# Approximate values from a learned model for materials that may not exist (not simulated directly)

| crystal | functional | remark | conduction band step from 4H-SiC to Al$_{0.8}$As$_{0.2}$O$_{1.7}$ [eV] |
|---|---|---|---|
| Al$_{0.8}$As$_{0.2}$O$_{1.7}$/4H-SiC | ML-r2SCAN with hybrid band edges | a learned potential made the glass; this method failed a lab check | 0.75 |